Estimates, from a fitted model

For each compound: ML-estimated thermal conductivity κ [W/mK]; ML-estimated modulus of elasticity [GPa]; ML-estimated bulk modulus [gigapascals]; ML-estimated highest phonon frequency [wavenumbers]
Cu0.47Zn0.53Cr2S4 is 3.40, 106, 94, 405
LuGG (Lu3Ga5O12) is 7.4, 234, 183, 774
TiCN2Cl is 3.84, 43.2, 24.5, 1913
Sc2Hf2O7 is 2.21, 265, 188, 823
Cu3NbS3.58Se0.42 is 2.92, 65, 44.6, 436
LiInSn3Se8 is 0.82, 39.2, 30.7, 319
CuInI2 is 0.91, 27.1, 21.0, 176
YZrP is 14.7, 152, 98, 298